At the ML-r²SCAN+rVV10 level, monoclinic Sr3PuPa2Nb3P10 (space group Cm, No. 8) shows a formation energy of -1.19 eV/atom. At the ML-r²SCAN+rVV10 with HSE06 band edges level, Au (111) on Y2Si2O7 (110) shows an electron barrier of 3.41 eV. According to ML-r2SCAN meta-GGA, the (0001) surface plane of trigonal InTe2 (space group P-3m1, No. 164) has an adsorption energy of F by r2SCAN of 0.87 eV. At the ML-r²SCAN+rVV10 level, 75HfO2·18.1La2O3·6.9Ta2O5 glass (remark: a learned potential made the glass) shows a density of 8.31 g/cm³.